Estimates, from a fitted model

# ML-estimated band gap [electron-volts]; ML-estimated enthalpy of formation [eV/atom]; ML-estimated bulk modulus K [GPa]; ML-estimated Debye characteristic temperature [K]; ML-estimated coefficient of thermal expansion [ppm/°C]
HfTeO, 1.23 -2.34 51 220 12
GdAl3C3, 1.04 -0.46 160 640 6.5
Ba2ZnS0.24Se2.76 [Pnma, #62], 2.67 -1.86 42 210 16
CoBi0.13Sb1.87Se4, 0.62 -0.30 33 170 15
NaCoAsO4, 3.13 -1.68 64 380 15
RbGaO2, 4.88 -2.14 74 340 14
Cd0.9Al0.1O, 2.70 -1.54 140 320 10
PbHf0.89Ti0.11O3, 3.67 -2.71 120 330 5.3
ScTlTe1.92S0.08, 0.63 -1.04 35 170 18
PdS1.9O0.1, 0.92 -0.27 40 240 4.2
O0.7P0.3, 7.78 -2.23 37 450 19
KTa3Se2O12, 3.98 -2.29 62 310 10
Cu1.43Ni0.57O, 1.88 -0.65 120 270 7.2
NbPSe3 [P21/c, #14], 1.00 -0.65 37 220 13
Si0.96Sn0.04, 0.99 -0.02 90 570 2.9
BaZr0.999Sb0.001O3, 4.84 -3.70 160 540 7.0